Estimated by a model fitted to DFT

| Crystal | Method | Remark | Ideal work of separation [J/m^2] |
|---|---|---|---|
| Fm-3m HfC(100) on Ibam Ba2ZnSb2(010) | ML-r2SCAN+rVV10 | this method failed a lab check: work of separation | 0.8 |
| SrTe(100) deposited on KF(100) | ML-r2SCAN+rVV10 | - | 0.3 |
| Cu<sub>3</sub>Sn(021) deposited on Ti<sub>3</sub>InN(100) | ML-r2SCAN+rVV10 | - | 2.6 |
| film of TiAl(101) on PdSi(111) | ML-r2SCAN+rVV10 | this method has passed no lab check, and failed one on pairs that react | 3 |
| LaMg<sub>3</sub>(110) deposited on TaRu(101) | ML-r2SCAN+rVV10 | - | 2.9 |
| Fm-3m Ba2MgWO6(110) on F-43m LiAlGe(110) | ML-r2SCAN+rVV10 | - | 1.1 |
| Hf(0001) on C-ended Ti3AlC(001) (antiperovskite structure) | ML-r2SCAN+rVV10 | this method has passed no lab check, and failed one on pairs that react | 3.7 |
| NdCd(110) deposited on β-Co(110) | ML-r2SCAN+rVV10 | - | 3.2 |
| Au(110) deposited on Be(10-11) | ML-r2SCAN+rVV10 | - | 3 |
| TiB(101) deposited on BeSe(111)A | ML-r2SCAN+rVV10 | this method failed a lab check: work of separation | 2.5 |
| In(110) deposited on Li<sub>3</sub>Sb(111) | ML-r2SCAN+rVV10 | this method failed a lab check: work of separation | 0.7 |
| HfTe<sub>3</sub>(001) deposited on CuAlS<sub>2</sub>(101) | ML-r2SCAN+rVV10 | this method failed a lab check: work of separation | 0.3 |